Estimated by a model fitted to DFT

Within surrogate r²SCAN+rVV10, β-DyH2(111) grown on rhombohedral Tl2O(0001) (remark: this method failed a lab check: work of separation) is found to have a work of separation of 0.84 J/m². cubic FeNi3(111) grown on B3 AlSb(111)A was studied in surrogate r²SCAN+rVV10 (remark: this method failed a lab check: work of separation), where its work of separation equals 2.39 J/m².